Estimated by a model fitted to DFT

{"compound": "tetragonal CuBSe2(101) with a perovskite KMgH3(110) overlayer", "method": "ML-predicted r2SCAN+rVV10", "interfacial work of separation [J m⁻²]": 1.21}
{"compound": "β-ZrMo2O8(001) with a L10 MnPt(001) overlayer", "method": "ML-predicted r2SCAN+rVV10", "remark": "this method failed a lab check: work of separation", "interfacial work of separation [J m⁻²]": 2.22}